Surrogate-model predictions

tetragonal zirconium silicate (space group I4_1/amd), Cr in an interstitial position neighboring Be in an interstitial position | ML-DFT-HSE06 (remark: shallow levels aren't counted) | ε(3+/2+) − E_v: 3.42 eV
MgO (space group Fm-3m), C on O's site next to interstitial vanadium (V, which isn't a vacancy) | estimated DFT-HSE06 (remark: shallow levels aren't counted) | ε(+/0) − E_v: 4.16 eV
rhombohedral lanthanum aluminate, C in an interstitial position neighboring substitutional Ge on the Al site | ML-DFT-HSE06 (remark: shallow levels aren't counted) | ε(−/2−) − E_v: 5.06 eV
diamond-cubic Ge (space group Fd-3m), P on Ge's site next to Te on Ge's site | ML-predicted DFT-HSE06 (remark: shallow levels aren't counted) | ε(2+/+) − E_v: 0.15 eV
monoclinic HfO2 (space group P21/c), interstitial Co next to interstitial Cu | ML-DFT-HSE06 (remark: shallow levels aren't counted) | ε(+/0) − E_v: 4.7 eV
B4 zinc oxide, Cu in an interstitial position neighboring substitutional Sc on the Zn site | surrogate DFT-HSE06 (remark: shallow levels aren't counted) | ε(3+/2+) − E_v: 0.35 eV
alpha-quartz germanium dioxide (space group P3_121), substitutional F on the O site neighboring substitutional Be on the Ge site | ML-estimated DFT-HSE06 (remark: shallow levels aren't counted) | ε(+/0) − E_v: 1.53 eV
4H-silicon carbide, vanadium in an interstitial position neighboring substitutional P on the Si site | ML-predicted DFT-HSE06 (remark: shallow levels aren't counted) | ε(3+/2+) − E_v: 0.8 eV
cubic Sc2O3 (space group Ia-3), N on O's site next to interstitial Li | ML-estimated DFT-HSE06 (remark: shallow levels aren't counted) | ε(5+/3+) − E_v: 1.19 eV
monoclinic ZrO2 (space group P21/c), S on O's site next to Ta on Zr's site | ML-estimated DFT-HSE06 (remark: shallow levels aren't counted) | ε(0/−) − E_v: 4.91 eV
α-Al2O3 (space group R-3c), B on Al's site next to Se on O's site | estimated DFT-HSE06 (remark: shallow levels aren't counted) | ε(+/0) − E_v: 1.99 eV
wurtzite GaN (space group P63mc), Ni on Ga's site next to interstitial Mn | ML-predicted DFT-HSE06 (remark: shallow levels aren't counted) | ε(0/−) − E_v: 2.92 eV
HfZrO4 (space group Pc), Ag on Zr's site next to Mn on Zr's site, an ordered alloy | ML-DFT-HSE06 (remark: shallow levels aren't counted) | ε(5−/6−) − E_v: 5.07 eV
zincblende gallium arsenide (space group F-43m), substitutional Zr on the Ga site neighboring substitutional Te on the As site | surrogate DFT-HSE06 (remark: shallow levels aren't counted) | ε(2+/0) − E_v: 1.2 eV
wurtzite AlN (space group P63mc), C on Al's site next to Y on Al's site | estimated DFT-HSE06 (remark: shallow levels aren't counted) | ε(0/−) − E_v: 4.02 eV
β-gallium oxide, Li in an interstitial position neighboring substitutional As on the Ga site | ML-DFT-HSE06 (remark: shallow levels aren't counted) | ε(3+/+) − E_v: 2.48 eV
zircon-type hafnium silicate, missing Hf atom neighboring substitutional Zn on the Si site | ML-predicted DFT-HSE06 (remark: shallow levels aren't counted) | ε(2+/+) − E_v: 0.45 eV
cubic indium oxide, substitutional N on the O site neighboring substitutional As on the In site | estimated DFT-HSE06 (remark: shallow levels aren't counted) | ε(4+/3+) − E_v: 0.87 eV